Estimates for ideal, clean interfaces

* fergusonite GdNbO4(110) covered by CsCl-type TmTl(100): ML-predicted r²SCAN+rVV10 (remark: this method failed a lab check: work of separation) work of separation 2 J/m^2
* tetragonal MnIr(110) covered by anti-ThCr2Si2-type Gd2BiO2(103): ML-predicted r²SCAN+rVV10 work of separation 2.3 J/m^2
* oP10-CrB4(001) covered by tetragonal InBi(102): ML-predicted r²SCAN+rVV10 work of separation 1.8 J/m^2
* orthorhombic ZrPtGe(001) covered by hexagonal Ti2GaC(0001): ML-predicted r²SCAN+rVV10 work of separation 4.5 J/m^2
* tetragonal TaO2(101) covered by hexagonal Sr(0001): ML-predicted r²SCAN+rVV10 work of separation 1.5 J/m^2
* orthorhombic FeAl3Si2(001) covered by hcp Tl(0001): ML-predicted r²SCAN+rVV10 work of separation 1.5 J/m^2
* cubic TaC(100) covered by hexagonal Mg(10-10): ML-predicted r²SCAN+rVV10 work of separation 1.6 J/m^2
* orthorhombic ScGe(111) covered by cubic LaZn(100): ML-predicted r²SCAN+rVV10 work of separation 2 J/m^2
* cubic InAs(100) covered by hexagonal PtSn(10-11): ML-predicted r²SCAN+rVV10 (remark: this method failed a lab check: work of separation) work of separation 1.6 J/m^2
* P4/mbm Mo3B2(201) on Im-3m Fe(100): ML-predicted r²SCAN+rVV10 work of separation 4.3 J/m^2
* hexagonal YCu5(11-21) covered by hexagonal ZrB2(10-11): ML-predicted r²SCAN+rVV10 work of separation 3.2 J/m^2
* hexagonal Ta4AlC3(0001) covered by hexagonal ZrNi3(0001): ML-predicted r²SCAN+rVV10 work of separation 4.7 J/m^2
* orthorhombic Ca2Ge(001) covered by trigonal La2O3(01-11): ML-predicted r²SCAN+rVV10 work of separation 0.9 J/m^2
* P63mc MgTe(10-10) on Pnma Sr3GeO(010): ML-predicted r²SCAN+rVV10 work of separation 1.2 J/m^2
* orthorhombic GeSe(100) covered by cubic V3Ge(100): ML-predicted r²SCAN+rVV10 (remark: this method failed a lab check: work of separation) work of separation 2.1 J/m^2
* R-3m PdCoO2(01-15) on P63/mmc Ru2B3(10-12): ML-predicted r²SCAN+rVV10 work of separation 4.3 J/m^2